Machine-learning estimates, not calculations

[estimated HSE06] wurtzite AlN (space group P63mc), As on N's site next to Re on Al's site (remark: shallow levels aren't counted): (+/0) charge transition level above the VBM = 3.33 eV